Neural-network predictions for known or invented materials (not first-principles results).

Formula	Space group	System	Method	Surface energy γ [J m⁻²]
orthorhombic K₂AlBi₂(010) surface	Cmcm	-	ML-r²SCAN+rVV10	0.2
tetragonal Mg₂Zn₄Ag₃B₃Te₁₂(100) surface	I-42m	-	ML-r²SCAN+rVV10	0.5
In20Sn2Ge3As10Se5	I-4	(101) surface	ML-r²SCAN+rVV10	0.7
tetragonal Ca₂PtO₄(110) surface	P4₃22	-	ML-r²SCAN+rVV10	1.4
orthorhombic BaSrSn(021) surface	Pnma	-	ML-PBEsol	0.6
hexagonal BaHfGa₂Au₄(0001) surface	P6₃/mmc	-	ML-PBEsol	0.9
Na4Al8Nb3VN16	P21	(101) surface	ML-r²SCAN	1.6
cubic WFe₂(331) surface	Fd-3m	-	ML-r²SCAN	3.0